Neural-network predictions for materials that may not exist (not simulated directly):

With ML-r²SCAN, we obtain for AlNbLi$_{2}$O$_{6}$ in P2$_{1}$, monoclinic a bulk over shear modulus of 1.75.